# Surrogate-model predictions for real and hypothetical materials (not calculations)

Crystal & Space group & Theory & Enthalpy of formation [eV atom⁻¹] \\
\hline
AcSm₂Co₈B₁₂ & I4₁/a, #88 & ML-r2SCAN meta-GGA & -0.45 \\
Cr₂Se₉ & C2/c, #15 & ML-r2SCAN+rVV10 & -0.30 \\
Ti₅Se₈ & P6₃/mmc, #194 & ML-r2SCAN+rVV10 & -1.34 \\
LiTiBi2S4 & I4/mmm & ML-r2SCAN meta-GGA & -0.88 \\